Surrogate-model predictions

1. rutile titanium dioxide (P4_2/mnm), pair made of a scandium-for-titanium substitution and a copper interstitial (Sc(Ti)–Cu(i)): ML-predicted HSE06 binding energy of the complex (neutral pair from neutral constituents, energy released on pairing) 3.03 eV
2. corundum (aluminum oxide), pair made of an iron-for-aluminum substitution and a vacant aluminum site (Fe(Al)–Va(Al)): ML-HSE06 (remark: shallow levels aren't counted) acceptor ionization energy (0/-) 1.28 eV
3. 2H-molybdenum disulphide (P6_3/mmc), pair made of a tungsten-for-molybdenum substitution and a vanadium interstitial: ML-estimated HSE06 binding energy of the complex ((W(Mo)–vanadium(i))[+] from W(Mo)[0] + vanadium(i)[+], energy released on pairing) 0.04 eV
4. 4H-SiC (P63mc), F on C's site next to interstitial Cu: surrogate HSE06 binding energy of the complex ((F(C)–Cu(i))[+] from F(C)[+] + Cu(i)[0], energy released on pairing) 1.68 eV
5. ordered zinc-blende In0.5Ga0.5As (P-4m2), interstitial cobalt diffusion, q = +3: ML-predicted r2SCAN migration barrier 0.74 eV
6. AlAs (F-43m), F migration by the vacancy mechanism, zinc-blende, on As's site, paired with a vacancy of As, charge +3: ML-estimated r2SCAN migration barrier 2.34 eV
7. 2H-tungsten diselenide, pair made of a molybdenum-for-tungsten substitution and a zirconium-for-tungsten substitution (Mo(W)–Zr(W)): ML-estimated HSE06 (remark: shallow levels aren't counted) trap depth Ec − Et (0/-) 1.25 eV
8. hexagonal germania, pair made of a titanium-for-germanium substitution and a vacant germanium site (Ti(Ge)–Va(Ge)): ML-HSE06 (remark: shallow levels aren't counted) acceptor ionization energy (0/-) 3.17 eV
9. boron nitride (BN) (F-43m), pair made of a carbon-for-nitrogen substitution and a tantalum-for-boron substitution (C(N)–Ta(B)): ML-predicted HSE06 binding energy of the complex (Fermi energy at the conduction band edge, energy released on pairing) -0.1 eV
10. polar orthorhombic hafnia (Pca2_1), pair made of an iron-for-hafnium substitution and a chromium interstitial (Fe(Hf)–Cr(i)): ML-HSE06 binding energy of the complex ((Fe(Hf)–Cr(i))[+] from Fe(Hf)[-] + Cr(i)[2+], energy released on pairing) 1.24 eV
11. zinc-blende boron arsenide (F-43m), interstitial zirconium diffusion, q = 0: ML-estimated HSE06 migration barrier 2.72 eV
12. low quartz (silica), pair made of a selenium-for-oxygen substitution and a vacant oxygen site (Se(O)–Va(O)): surrogate HSE06 (remark: shallow levels aren't counted) trap level Et − Ev (2+/0) 2.69 eV
13. β-Ga2O3 (C2/m), Li on Ga's site next to interstitial Fe: ML-estimated HSE06 binding energy of the complex ((Li(Ga)–Fe(i))[+] from Li(Ga)[-] + Fe(i)[2+], energy released on pairing) 2.23 eV
14. zinc-blende gallium phosphide, pair made of a nickel-for-gallium substitution and a hydrogen interstitial (Ni(Ga)–H(i)): ML-estimated HSE06 binding energy of the complex (neutral pair from neutral constituents, energy released on pairing) 2.32 eV
15. cubic gallium arsenide, pair made of a barium-for-gallium substitution and a lithium-for-gallium substitution (Ba(Ga)–Li(Ga)): ML-estimated HSE06 binding energy of the complex (Fermi energy at the valence band edge, energy released on pairing) 0.87 eV
16. zinc-blende gallium antimonide (F-43m), pair made of a hafnium-for-gallium substitution and a zirconium-for-gallium substitution (Hf(Ga)–Zr(Ga)): ML-estimated HSE06 binding energy of the complex ((Hf(Ga)–Zr(Ga))[2+] from Hf(Ga)[+] + Zr(Ga)[+], energy released on pairing) -0.18 eV
17. wurtzite GaN (P63mc), Li on Ga's site next to Lu on Ga's site: ML-estimated HSE06 binding energy of the complex ((Li(Ga)–Lu(Ga))[2-] from Li(Ga)[2-] + Lu(Ga)[0], energy released on pairing) 0.16 eV
18. diamond cubic silicon (Fd-3m), pair made of a gold substitutional and a palladium substitutional (Au(Si)–Pd(Si)): ML-HSE06 (remark: shallow levels aren't counted) trap level Et − Ev (-/2-) 1.08 eV
19. ceria (cerium dioxide), pair made of a beryllium-for-cerium substitution and a copper interstitial (Be(Ce)–Cu(i)): ML-HSE06 (remark: shallow levels aren't counted) trap level Et − Ev (2+/+) 0.92 eV
20. wurtzite zinc oxide (P6_3mc), pair made of a germanium-for-zinc substitution and a germanium-for-zinc substitution (Ge(Zn)–Ge(Zn)): ML-HSE06 binding energy of the complex (Fermi energy at the conduction band edge, energy released on pairing) 0.19 eV
21. zircon-type hafnium silicate, pair made of a lanthanum-for-hafnium substitution and a rhenium-for-hafnium substitution (La(Hf)–Re(Hf)): estimated HSE06 (remark: shallow levels aren't counted) trap level Et − Ev (+/0) 2.76 eV
22. c-indium(III) oxide, pair made of a carbon-for-oxygen substitution and a sodium interstitial (C(O)–Na(i)): ML-predicted HSE06 (remark: shallow levels aren't counted) trap level Et − Ev (5+/3+) 1.89 eV
23. InGaZnO4 (P2/m), Sc on Ga's site next to interstitial Fe, an ordered alloy: ML-HSE06 binding energy of the complex (Fermi energy at the valence band edge, energy released on pairing) 0.07 eV
24. monoclinic zirconium dioxide (P2_1/c), pair made of a niobium-for-zirconium substitution and a tantalum-for-zirconium substitution (Nb(Zr)–Ta(Zr)): ML-HSE06 (remark: shallow levels aren't counted) trap level Et − Ev (+/0) 4.23 eV